# Estimates from a network trained on simulations for real and hypothetical materials

* Cu2SiSnPd (P4/mmm): ML-DFT (r2SCAN) incompressibility 121 GPa
* P-6m2 WN(10-12) on P42/nmc HfO2(001): ML-r²SCAN+rVV10 with HSE06 band edges (remark: this method failed a lab check) barrier height ΦBn 1.83 eV
* NaBaAgSiO4 (P212121): ML-DFT (r2SCAN) ΔHf -2.38 eV/atom
* SnP2O7 (P212121): ML-r²SCAN+rVV10 effective mass (holes) 8.5 m0
* interface of La0.5Bi0.5ScO3 with CaSnO3 on a (001) PbTiO3 substrate: an ML model of a dielectric-dependent hybrid + SOC (remark: this method failed a lab check) valence band offset (La0.5Bi0.5ScO3 relative to CaSnO3) 1.70 eV
* ZnAl2S4 (zinc aluminum sulfide) (P4/nnc): ML-r²SCANh low-frequency dielectric constant 7.6
* Ta (P63/mmc), (10-10) surface: ML-DFT (r2SCAN) γ_surf 2.68 J m⁻²
* Zr6InSi3C3 (P63/mmc): ML-DFT (r2SCAN) incompressibility 147 GPa
* Th4NpS10 (I4/m), Np vacancy: ML-DD-RSH-CAM (remark: further charges may be stable) trap level Et − Ev (0/1-) 1.18 eV
* rhombohedral NaNO3(10-11)/rhombohedral Pt2Te3(0001): ML-r²SCAN+rVV10 (remark: this method failed a lab check) work of separation 0.23 J m⁻²
* Ca2Hf12FeAgC4N3 (C2): ML-DFT (r2SCAN) ΔHf -0.87 eV/atom
* YIn3O3 (yttrium indium oxide) (P6/mmm): ML-hybrid DFT (HSE06) estimated band gap 0.00 eV
* RbK3Ta4O12 (P4/mmm): ML-DFT (r2SCAN) (remark: without LO-TO splitting) ω_max(Γ) 866 cm⁻¹
* ordered Cs0.5Li1.5S (P-3m1): ML-hybrid DFT (HSE06) optical permittivity ε_opt 3.58
* AgInTeSe (Cc), Se vacancy, in the growth that favours it most: ML-r²SCAN+rVV10 with HSE06 band edges (remark: further charges may be stable) energy of defect formation with the Fermi level at the gap centre 1.61 eV
* MgPd5P (magnesium palladium phosphide) (P4/mmm): ML-PBEsol + SOC room-temperature resistivity 11.0 μΩ·cm